Estimates for ideal, clean interfaces

Formula; Functional; Remark; Work of separation [J/m²]
Fddd TiSi2(111)/Pnnm CaCl2(100) stack; ML-estimated r²SCAN+rVV10; this method failed a lab check: work of separation; 0.21